Neural-network predictions for real and hypothetical materials (not calculations):

| Compound | Space group | Case | Functional | Remark | Result |
|---|---|---|---|---|---|
| Sr2Hf15Cu3Bi10 | No. 193 | - | ML-r2SCAN meta-GGA | - | shear modulus of elasticity 48 GPa |
| Ba2PuO2(AsO4)2(20-1) slab | No. 12 | from the bulk band edges | ML-r2SCAN+U | - | ionisation energy 7.0 eV |
| P-3m1 Co2AlSi2(0001) on Fdd2 Au2O3(010) | - | - | ML-r2SCAN+rVV10 with HSE06 band edges | this method failed a lab check | barrier height ΦBn 1.2 eV |
| Si26C27P | F-43m | - | ML-r2SCAN meta-GGA | - | ħω_p 2.9 eV |